Machine-learning estimates for possibly hypothetical materials

ML-r²SCAN run on BaSr2Ca4Al15Bi2 in P1, (011) surface finished: mean in-plane tensile surface stress = 0.8 N/m